Neural-network predictions for known or invented materials (not calculations):

At the ML-r²SCAN+rVV10 level, Rb2TiCl4F2 (#12) shows an average electron effective mass of 5.4 m₀.

At the ML-r2SCAN level, KSrAmWO6 (#216) shows an average electron effective mass of 2.19 m₀.

At the ML-r²SCAN+rVV10 level, Fr2NbOF5 (#107) shows an average electron effective mass of 20.8 m₀.

At the ML-r2SCAN level, Ag6TaVSe8 (#111) shows an average electron effective mass of 4.4 m₀.

According to ML-r²SCAN+rVV10, C9H12N6OS (#2) has an average electron effective mass of 6.2 m₀.

According to ML-HSE06 with spin-orbit coupling where it matters, LiZnInP2 (#115) has an average electron effective mass of 0.165 m₀.

According to ML-r2SCAN, LiAl(SO4)2 (P-3m1) has an average electron effective mass of 0.60 m₀.

At the ML-r2SCAN level, NaLi3ZnTeO6 (#5) shows an average electron effective mass of 0.51 m₀.

At the ML-r²SCAN+rVV10 level, Ge6H4Cl8N2S4 (#14) shows an average electron effective mass of 1.40 m₀.

According to ML-r2SCAN, Nd2Cu(CrO4)2(OH)4 (#14) has an average electron effective mass of 18.5 m₀.

According to ML-r²SCAN+rVV10, FeN2H4Ge (#4) has an average electron effective mass of 1.60 m₀.

According to ML-r2SCAN, Cs7Li7Hf8F46 (#166) has an average electron effective mass of 7.7 m₀.

According to ML-r2SCAN, BaNb2N4 (#9) has an average electron effective mass of 2.39 m₀.

According to ML-r2SCAN, KNaMg3O4 (#2) has an average electron effective mass of 0.42 m₀.

At the ML-r2SCAN level, Cs2NaAs3O9 (#198) shows an average electron effective mass of 0.56 m₀.

According to ML-r2SCAN, Cs3Ni2Se4 (#11) has an average electron effective mass of 5.2 m₀.

According to ML-r2SCAN, K3MoO3(SbO4) (C2/m) has an average electron effective mass of 4.0 m₀.

At the ML-r²SCAN+rVV10 level, MgSc2Cl6 (#12) shows an average electron effective mass of 3.4 m₀.

At the ML-r²SCAN+U level, SrHg2Fe(AsO4)3 (#74) shows an average electron effective mass of 0.40 m₀.

At the ML-r²SCAN+rVV10 level, Ac3GeTe2I (#98) shows an average electron effective mass of 0.39 m₀.

At the ML-r2SCAN level, LiNpTe2 (#14) shows an average electron effective mass of 0.91 m₀.

According to ML-r2SCAN, PbPaF6 (R-3m) has an average electron effective mass of 4.4 m₀.

According to ML-r2SCAN, La2InAlO6 (#225) has an average electron effective mass of 0.68 m₀.

At the ML-r2SCAN level, MgTlF5 (#2) shows an average electron effective mass of 0.68 m₀.